# Properties predicted by machine learning (not simulated directly)

Sr (101̄0)/CuCrO₂ (11̄02) junction
functional: ML-r2SCAN+rVV10
remark: this method failed a lab check
work of separation: 1.70 J/m²

R-3m RbDyO2(0001) on P63/mmc Ru(0001), fit 2
functional: ML-r2SCAN+rVV10
remark: this method failed a lab check
work of separation: 0.53 J/m²

hexagonal BN (0001)/La₂TiO₅ (001) junction, lattice match 2
functional: ML-r2SCAN+rVV10
remark: this method failed a lab check
work of separation: 0.48 J/m²

V₂AlC (0001)/Bi₂Te₂Se (0001) junction
functional: ML-r2SCAN+rVV10
remark: this method failed a lab check
work of separation: 2.22 J/m²

Pm-3m Cu3Au(111) on R-3m LiCoO2(0001)
functional: ML-r2SCAN+rVV10
remark: this method failed a lab check
work of separation: 0.80 J/m²

Na (100)/TbAsO₄ (100) junction
functional: ML-r2SCAN+rVV10
remark: this method failed a lab check
work of separation: 0.78 J/m²

HfO₂ (010) (Pbca)/Ti₆O (101̄0) junction
functional: ML-r2SCAN+rVV10
remark: this method failed a lab check
work of separation: 3.38 J/m²

HgF₂ (100)/Y₂GeO₅ (110) junction
functional: ML-r2SCAN+rVV10
remark: this method failed a lab check
work of separation: 1.83 J/m²

P-62m Pd2Si(0001) on P41212 Ti5Si4(100)
functional: ML-r2SCAN+rVV10
remark: this method failed a lab check
work of separation: 3.66 J/m²

V₂AlC (0001)/GaAs (110) junction, lattice match 3
functional: ML-r2SCAN+rVV10
remark: this method failed a lab check
work of separation: 3.06 J/m²

NdN (100)/SrHfO₃ (010) junction
functional: ML-r2SCAN+rVV10
remark: this method failed a lab check
work of separation: 2.17 J/m²

Hf₂N₂S (0001)/CsPbCl₃ (110) junction
functional: ML-r2SCAN+rVV10
remark: this method failed a lab check
work of separation: 0.51 J/m²

Cu₂CdGeSe₄ (103)/SrS (100) junction
functional: ML-r2SCAN+rVV10
remark: this method failed a lab check
work of separation: 0.52 J/m²

TaS₂ (0001)/Nb₂GaC (0001) junction
functional: ML-r2SCAN+rVV10
remark: this method failed a lab check
work of separation: 3.18 J/m²

NbB (010)/NiS (101̄1) junction, lattice match 3
functional: ML-r2SCAN+rVV10
remark: this method failed a lab check
work of separation: 3.90 J/m²

In (001)/MgB₇ (001) junction
functional: ML-r2SCAN+rVV10
remark: this method failed a lab check
work of separation: 1.87 J/m²